ML-r²SCAN predicts that NbMoSn<sub>2</sub> (space group R-3m) has a formation energy of 0.10 eV per atom.
ML-r2SCAN+rVV10 gives KTl<sub>2</sub>LaS<sub>3</sub> (space group P1) a shear modulus of 13.0 GPa.
ML-r²SCAN predicts that GaAs(110) covered by ScIn<sub>3</sub> has an interface energy of 0.36 J/m².
ML-r2SCAN+rVV10 with HSE06 band edges gives a cubic MgPd(100)/hexagonal MoTe<sub>2</sub>(0001) Schottky contact (remark: this method failed a lab check) an electron barrier of 0.42 eV.
ML-r²SCAN predicts that Sc<sub>2</sub>Ga<sub>3</sub>HO<sub>6</sub>F (space group P2/m) has a static dielectric constant of 9.8.
ML-r²SCAN predicts that SrLa<sub>2</sub>As<sub>2</sub>O<sub>7</sub> (space group R32) has a hole mass of 1.93 m_e.
ML-r²SCAN gives DyMgFe<sub>4</sub> (space group F-43m) a shear modulus of 45.6 GPa.
ML-r²SCAN predicts that BeSe (space group Fm-3m) (temp. 300 K) has an isotopically pure lattice thermal conductivity of 14.1 W/(m K).
ML-r²SCAN predicts that AlW(BO<sub>3</sub>)<sub>2</sub> (space group R-3) (temp. 300 K) has an isotopically pure lattice thermal conductivity of 30.3 W/(m K).
ML-r²SCAN gives 64.9TiO<sub>2</sub>–26.2ZrO<sub>2</sub>–4.7Al<sub>2</sub>O<sub>3</sub>–4.2SiO<sub>2</sub> glass (mol%) (remark: a learned potential made the glass) a static dielectric constant of 24.4.
ML-r²SCAN predicts that the (01-1) Hf<sub>15</sub>RuO<sub>32</sub> surface (space group P1) has an ionization potential of 5.48 eV.
ML-r²SCAN gives Mg<sub>2</sub>HfPd<sub>9</sub> (space group P4/mmm) a shear modulus of 53 GPa.
ML-r²SCAN predicts that GaP(001) covered by ZrNi<sub>2</sub>Si<sub>2</sub> has an interface energy of 0.86 J/m².
ML-r2SCAN+rVV10 predicts that Ge<sub>19</sub>Hf<sub>46</sub>S<sub>26</sub>Se<sub>9</sub> glass (remark: a learned potential made the glass) has a density of 9.66 g/cm³.
ML-r2SCAN, quasi-harmonic to first order gives Cs<sub>16</sub>InB<sub>15</sub>S<sub>32</sub> (space group I-4) a mean linear thermal expansion at 300 K by r2SCAN of 24.5 10⁻⁶/K.
ML-r2SCAN+rVV10 predicts that Ag<sub>2</sub>ScAlTe<sub>2</sub>O<sub>2</sub> (space group C2) has a formation energy of -1.60 eV per atom.
ML-r²SCAN gives Y3Si5 on 3C-SiC(001) an interface energy of 1.87 J/m².
ML-r²SCAN gives the (110) ordered KMn<sub>2</sub>TlSbTe<sub>2.5</sub>Se<sub>2.5</sub> surface (space group P1) a surface energy of 0.19 J/m².
ML-r2SCAN+rVV10 with HSE06 band edges predicts that a L12 Ni<sub>3</sub>Si(110)/tetragonal CdSnAs<sub>2</sub>(110) Schottky contact (remark: this method failed a lab check) has an electron barrier of -0.27 eV.
ML-r2SCAN+rVV10 with HSE06 band edges predicts that the CoAl(110)–TeO<sub>2</sub>(101) interface has an electron barrier of 1.71 eV.
ML-r2SCAN+rVV10 predicts that the Mo(110)–WB(110) interface (remark: this method failed a lab check) has a work of separation of 4.79 J/m².
ML-r2SCAN+rVV10 predicts that bilayer GePS (remark: this method failed a lab check) has a work of separation of 0.254 J/m².
ML-r²SCAN predicts that GdWN3 (space group P21/m) has a static dielectric constant of 19.9.
ML-r2SCAN, without spin-orbit coupling, over all directions predicts that Sr<sub>3</sub>N<sub>2</sub> (space group Ia-3) has a mean electron effective mass of 0.269 electron masses.